ML estimates for possibly hypothetical materials.

compound	functional	remark	electron barrier [eV]
interface between ScIr and AlGaN₂(0001)	ML-r2SCAN with HSE06 band edges	this method failed a lab check	1.30